{"formula": "ZnGeTeO6", "sg": "P321", "xc": "ML-r²SCAN", "m_h* (ab plane) [mₑ]": 9}
{"formula": "Mg2ZrSi4O12", "sg": "R3", "xc": "ML-r²SCAN", "m_h* (ab plane) [mₑ]": 10}
{"formula": "Cs2NaAgF6", "sg": "I4/mmm", "xc": "ML-r²SCAN", "m_h* (ab plane) [mₑ]": 12}
{"formula": "KTlIn2I8", "sg": "I-4", "xc": "ML-r²SCAN+rVV10", "m_h* (ab plane) [mₑ]": 2.2}